Estimated by a model fitted to DFT

Q: What does ML-estimated r2SCAN+rVV10 give for the HfO2 (011) (Pbca)/orthorhombic RbO (011) interface?
A: The work of separation is 1.3 J m-2.

Q: What does ML-estimated r2SCAN+rVV10 give for the tetragonal Ba2TiSi2O8 (100)/tetragonal AgGaS2 (110) interface?
A: The work of separation is 0.68 J m-2.

Q: What does ML-estimated r2SCAN+rVV10 give for Cmce P(010) on R-3m MgAl2Se4(0001)?
A: The work of separation is 0.23 J m-2.

Q: What does ML-estimated r2SCAN+rVV10 give for Fd-3m HfMo2(111) on P63/mmc Zn(10-10)?
A: The work of separation is 3.67 J m-2.

Task: estimate the ML-estimated r2SCAN+rVV10 result for Pm-3m RuAl(100) on P21/m MoTe2(001).
Answer: work of separation 2.26 J m-2

Task: estimate the ML-estimated r2SCAN+rVV10 result for the cubic YB6 (110)/half-Heusler LiAlSi (100) interface (remark: this method failed a lab check: work of separation).
Answer: work of separation 2.3 J m-2

Task: estimate the ML-estimated r2SCAN+rVV10 result for the cubic Co2MnSi (111)/cubic ZnSe (111)A interface (remark: this method failed a lab check: work of separation).
Answer: work of separation 1.99 J m-2

Q: What does ML-estimated r2SCAN+rVV10 give for TiC (110) (rock salt type) covered by Ir (001) (remark: this method has passed no lab check, and failed one on pairs that react)?
A: The work of separation is 5.67 J m-2.

Q: What does ML-estimated r2SCAN+rVV10 give for Fd-3m LaPt2(110) on Cmcm LaRh(010)?
A: The work of separation is 2.46 J m-2.

Task: estimate the ML-estimated r2SCAN+rVV10 result for the rhombohedral LiPb (10-11)/hexagonal YCu5 (10-10) interface.
Answer: work of separation 1.82 J m-2

Q: What does ML-estimated r2SCAN+rVV10 give for the rhombohedral RbLaSe2 (10-14)/zinc-blende ZnTe (110) interface?
A: The work of separation is 0.41 J m-2.

Task: estimate the ML-estimated r2SCAN+rVV10 result for the rhombohedral RbHoO2 (0001)/cubic SrZrO3 (110) interface.
Answer: work of separation 0.26 J m-2

Q: What does ML-estimated r2SCAN+rVV10 give for P6/mmm YbSi2(10-11) on Pnma Sn2S3(001) (remark: this method failed a lab check: work of separation)?
A: The work of separation is 0.73 J m-2.

Q: What does ML-estimated r2SCAN+rVV10 give for the rhombohedral GaF3 (01-12)/monoclinic ScNbO4 (010) interface?
A: The work of separation is 1.26 J m-2.

Task: estimate the ML-estimated r2SCAN+rVV10 result for the hexagonal PtSn (10-10)/orthorhombic Bi2GeO5 (100) interface (remark: this method failed a lab check: work of separation).
Answer: work of separation 1.16 J m-2

Q: What does ML-estimated r2SCAN+rVV10 give for the cubic CoSi2 (111)/tetragonal CuGaSe2 (101) interface (remark: this method failed a lab check: work of separation)?
A: The work of separation is 1.32 J m-2.

Task: estimate the ML-estimated r2SCAN+rVV10 result for P6/mmm YSi2(11-20) on Im-3m Cr(110).
Answer: work of separation 2.95 J m-2

Task: estimate the ML-estimated r2SCAN+rVV10 result for the orthorhombic IrGe (011)/tetragonal MoO2 (100) interface.
Answer: work of separation 0.93 J m-2

Q: What does ML-estimated r2SCAN+rVV10 give for I41/amd Zr9S2(001) on Fm-3m GeTe(100) (remark: this method failed a lab check: work of separation)?
A: The work of separation is 2.77 J m-2.

Q: What does ML-estimated r2SCAN+rVV10 give for the tetragonal SnO (001)/cubic PbSe (111) interface?
A: The work of separation is 0.29 J m-2.

Task: estimate the ML-estimated r2SCAN+rVV10 result for the L12 CuAu3 (110)/cubic KMgF3 (110) interface (remark: this method failed a lab check: work of separation).
Answer: work of separation 0.78 J m-2

Task: estimate the ML-estimated r2SCAN+rVV10 result for the tetragonal TaP (001)/β-In2S3 (001) interface (remark: this method failed a lab check: work of separation).
Answer: work of separation 2.79 J m-2

Task: estimate the ML-estimated r2SCAN+rVV10 result for P4/mmm MnIr(110) on Pbcn Mo2C(101).
Answer: work of separation 4.25 J m-2

Q: What does ML-estimated r2SCAN+rVV10 give for R-3m KTbS2(0001) on P-3m1 CaZn2P2(0001)?
A: The work of separation is 0.33 J m-2.